glassy Si<sub>0.82</sub>Pb<sub>0.18</sub>O<sub>1.82</sub> / ML-r2SCAN with HSE06's shift (remark: a learned potential made the glass; this method failed a lab check) / estimated Tauc gap 4.98 eV
Bi1 Mo2 O7 (10-2) surface in P2<sub>1</sub> / ML-r2SCAN+rVV10 / surface energy σ 0.54 J m⁻²
film of cubic Co<sub>3</sub>O<sub>4</sub> (111) on hexagonal MoSe<sub>2</sub> (0001) / ML-r2SCAN+rVV10 with HSE06 band edges / valence band step from MoSe<sub>2</sub> to Co<sub>3</sub>O<sub>4</sub> -0.82 eV
PbHf<sub>0.75</sub>Sn<sub>0.25</sub>O<sub>3</sub>/NaSbO<sub>3</sub> heterostructure, pseudomorphic on Ca<sub>0.5</sub>Pb<sub>0.5</sub>TiO<sub>3</sub>(001) / an ML model of a dielectric-dependent hybrid + spin-orbit coupling (remark: this method failed a lab check) / valence band step from NaSbO<sub>3</sub> to PbHf<sub>0.75</sub>Sn<sub>0.25</sub>O<sub>3</sub> 1.61 eV
Ni29 O40 Sb2 Zn6 in P1 / ML-r2SCAN+U (remark: without LO-TO splitting) / maximum zone-center phonon frequency (no LO-TO splitting) 626 cm-1
Cl8 Ga2 Ni1 in C2/c / ML-r2SCAN+U / average electron effective mass 31 m_0
Mg3 P3 Y1 in P-31m, substitutional antimony on the phosphorus site (Sb<sub>P</sub>), at the chemical potential limit most favorable to the defect / ML-r2SCAN+rVV10 with HSE06 band edges (remark: further charges may be stable) / ΔH<sub>f</sub> (E<sub>F</sub> = E<sub>VBM</sub> + E<sub>g</sub>/2) 0.48 eV
Cs3 K9 Rb4 Se6 Te2 (010) surface in Pc, from the bulk band edges / ML-HSE06 / ionization potential 3.48 eV